Sr2La3Nd6Au (C2/m) by ML-r²SCAN -> reflectance dip wavelength 569 nm
LaPt3Ag4 (R-3m) by ML-r²SCAN -> reflectance dip wavelength 475 nm
Ag8Ga3 (Pm-3m) by ML-r²SCAN -> reflectance dip wavelength 473 nm
LaAu2Ge (Cmcm) by ML-r²SCAN -> reflectance dip wavelength 616 nm
RhGa6Si2 (P-62m) by ML-r²SCAN -> reflectance dip wavelength 551 nm
Sc6Ti9GeTe4Se19 (Cm) by ML-r²SCAN -> reflectance dip wavelength 550 nm
Mn2ZnIn3Ir3 (P6mm) by ML-r²SCAN -> reflectance dip wavelength 495 nm
Ba2RhIrC4 (Amm2) by ML-r²SCAN -> reflectance dip wavelength 494 nm
Hf7FeNi3Ir2Rh (Cm) by ML-r²SCAN -> reflectance dip wavelength 438 nm
Be6Ga3Fe2Co4Ni3 (Cmmm) by ML-r²SCAN -> reflectance dip wavelength 459 nm
YZnTl (P63/mmc) by ML-r²SCAN -> reflectance dip wavelength 468 nm
Sc3Ni3Ge5B2 (Imma) by ML-r²SCAN -> reflectance dip wavelength 514 nm
Hf4ZnN2As (P-6m2) by ML-r²SCAN -> reflectance dip wavelength 502 nm
Cs2MgI (Cmcm) by ML-r2SCAN+rVV10 -> reflectance dip wavelength 492 nm
Ru2ZrIn (P4/mmm) by ML-r²SCAN -> reflectance dip wavelength 540 nm
La2RhGe3 (P6/mmm) by ML-r²SCAN -> reflectance dip wavelength 443 nm
YTaAlCu12Sn (P-6m2) by ML-r²SCAN -> reflectance dip wavelength 486 nm
La3Cu2Al7 (R-3m) by ML-r²SCAN -> reflectance dip wavelength 574 nm
YWC (P3m1) by ML-r²SCAN -> reflectance dip wavelength 455 nm
CaRuCu5 (P4/mmm) by ML-r²SCAN -> reflectance dip wavelength 505 nm
Ba2YMg2Ag2Sn (P6/mmm) by ML-r²SCAN -> reflectance dip wavelength 485 nm
ordered Ba0.75Sr0.25Si (Pmm2) by ML-r²SCAN -> reflectance dip wavelength 590 nm
Hf4MoSi5 (C2/m) by ML-r²SCAN -> reflectance dip wavelength 465 nm
SrSc3As4 (Pm-3m) by ML-r2SCAN+rVV10 -> reflectance dip wavelength 530 nm